Estimates from a network trained on simulations for known or invented materials.

Within ML-r2SCAN, Mo$_2$Ir$_6$Rh [P2$_1$/m, #11] is found to have a shear modulus of 201 GPa.
SmRuO$_3$ [Pnma, #62] was studied in ML-r2SCAN, where its shear modulus equals 70 GPa.